Estimated by a model fitted to DFT

When Pd (111) bonded to NbB (111) is calculated with ML-predicted r²SCAN+rVV10 (remark: this method has passed no lab check, and failed one on pairs that react), the interface separation energy is 4.5 J m⁻².
When NbAs (101) grown on PtS (100) is calculated with ML-predicted r²SCAN+rVV10 (remark: this method failed a lab check: work of separation), the work of separation per unit area is 2.33 J m⁻².
When VB (010) grown on AgCu$_{2}$PS$_{4}$ (010) is calculated with ML-predicted r²SCAN+rVV10 (remark: this method failed a lab check: work of separation), the work of separation per unit area is 2.85 J m⁻².
We ran ML-predicted r²SCAN+rVV10 on I4/mmm WSi2(001) on P-3m1 BaMg2As2(0001) (remark: this method failed a lab check: work of separation) and found that its work of separation per unit area is 1.27 J m⁻².
When Pb (001) bonded to IrO$_{2}$ (110) is calculated with ML-predicted r²SCAN+rVV10 (remark: this method has passed no lab check, and failed one on pairs that react), the interface separation energy is 1.75 J m⁻².
We ran ML-predicted r²SCAN+rVV10 on hexagonal NbN (10-12) grown on Pt$_{2}$Si (112) and found that its work of separation per unit area is 3.85 J m⁻².
We ran ML-predicted r²SCAN+rVV10 on Os (10-10) grown on PtS (101) (remark: this method failed a lab check: work of separation) and found that its work of separation per unit area is 2.85 J m⁻².
When Ti$_{3}$AlC$_{2}$ (0001) grown on Ir$_{2}$Si (010) is calculated with ML-predicted r²SCAN+rVV10, the work of separation per unit area is 5.67 J m⁻².